Compound & Functional & Remark & Work of separation (WoS) [J/m2] \\
\hline
Cu₂ZnGeS₄(001) on Ag₂ZnSiS₄(010) & ML-r2SCAN+rVV10 & this method failed a lab check & 0.5 \\
Si(111) [Fd$\bar{3}$m] with a RbO(001) [Immm] overlayer, fit 4 & ML-r2SCAN+rVV10 & this method failed a lab check & 0.5 \\
SnO$_{2}$(100) [P4$_{2}$/mnm] with a K(110) [Im$\bar{3}$m] overlayer & ML-r2SCAN+rVV10 & this method failed a lab check & 1.4 \\
Ag$_{3}$PSe$_{4}$(010) [Pmn2$_{1}$] with a Mg(0001) [P6$_{3}$/mmc] overlayer & ML-r2SCAN+rVV10 & this method failed a lab check & 1.2 \\
Gd$_{2}$O$_{3}$(110) [Ia$\bar{3}$] with a PbTe(100) [Fm$\bar{3}$m] overlayer & ML-r2SCAN+rVV10 & this method failed a lab check & 0.6 \\
AuSn(10$\bar{1}$0) [P6$_{3}$/mmc] with a GaSb(100) [F$\bar{4}$3m] overlayer & ML-r2SCAN+rVV10 & this method failed a lab check & 1.2 \\
Pbam Ti9Se2(010) on P63mc AlN(11-20), fit 4 & ML-r2SCAN+rVV10 & this method failed a lab check & 2.0 \\
Cu(111) [Fm$\bar{3}$m] with a Li(111) [Im$\bar{3}$m] overlayer & ML-r2SCAN+rVV10 & this method failed a lab check & 2.0 \\
Cs$_{2}$O(0001) [R$\bar{3}$m] with an YP(100) [Fm$\bar{3}$m] overlayer & ML-r2SCAN+rVV10 & this method failed a lab check & 0.4 \\
Sr$_{3}$GeO(100) [Pnma] with an YPd$_{3}$(111) [Pm$\bar{3}$m] overlayer & ML-r2SCAN+rVV10 & this method failed a lab check & 1.5 \\
Ti$_{3}$InN(110) [Pm$\bar{3}$m] with a ZrH$_{2}$(101) [I4/mmm] overlayer & ML-r2SCAN+rVV10 & this method failed a lab check & 2.9 \\
Fd-3m LiGa(111) on I4mm BaSrTi2O6(110) [perovskite (100)] & ML-r2SCAN+rVV10 & this method failed a lab check & 1.5 \\
BPO$_{4}$(100) [I$\bar{4}$] with a CdS(10$\bar{1}$0) [P6$_{3}$mc] overlayer & ML-r2SCAN+rVV10 & this method failed a lab check & 0.2 \\
RbLuSe$_{2}$(0001) [R$\bar{3}$m] with a ZrSi$_{2}$(010) [Cmcm] overlayer & ML-r2SCAN+rVV10 & this method failed a lab check & 0.4 \\
Au(111) [Fm$\bar{3}$m] with a SrSiO$_{3}$(100) [C2/c] overlayer & ML-r2SCAN+rVV10 & this method failed a lab check & 0.7 \\
ZrSiSe(001) [P4/nmm] with a GaSb(110) [F$\bar{4}$3m] overlayer & ML-r2SCAN+rVV10 & this method failed a lab check & 0.3 \\